Approximate values from a learned model:

ML-r2SCAN+U run on LuMnO5B (space group P-1) finished: vibrational contribution to the free energy at 298 K = 70 meV per atom
ML-r2SCAN+rVV10 run on Ag4ZrTe4 (silver zirconium telluride) (space group R3) finished: vibrational contribution to the free energy at 298 K = -69 meV per atom